Surrogate-model predictions

Co<sub>2</sub>MnSi(110)/Ag<sub>2</sub>GeS<sub>3</sub>(100) interface by ML-estimated r2SCAN+rVV10 (remark: this method failed a lab check: work of separation) → ideal work of separation 1.6 J m⁻²
Cu(110)/ThOSe(001) interface by ML-estimated r2SCAN+rVV10 (remark: this method failed a lab check: work of separation) → ideal work of separation 1.1 J m⁻²
Sc<sub>5</sub>Si<sub>3</sub>(0001)/BaMg<sub>2</sub>As<sub>2</sub>(0001) interface by ML-estimated r2SCAN+rVV10 (remark: this method failed a lab check: work of separation) → ideal work of separation 2.3 J m⁻²
Mo<sub>3</sub>Ge(100)/Ca<sub>2</sub>Ge(001) interface by ML-estimated r2SCAN+rVV10 (remark: this method failed a lab check: work of separation) → ideal work of separation 2.2 J m⁻²
CuSe<sub>2</sub>(101)/Ca<sub>4</sub>Al<sub>6</sub>O<sub>13</sub>(100) interface by ML-estimated r2SCAN+rVV10 (remark: this method failed a lab check: work of separation) → ideal work of separation 0.5 J m⁻²
CoPt(101)/rock-salt NbN(100) interface by ML-estimated r2SCAN+rVV10 → ideal work of separation 2.9 J m⁻²
Pm-3n Nb3Au(100) on Pmc21 AlInN2(110) [wurtzite (10-10)] by ML-estimated r2SCAN+rVV10 (remark: this method failed a lab check: work of separation) → ideal work of separation 3.3 J m⁻²
I-42m Ag2BaGeS4(100) on R-3m NaLuS2(0001) by ML-estimated r2SCAN+rVV10 → ideal work of separation 0.3 J m⁻²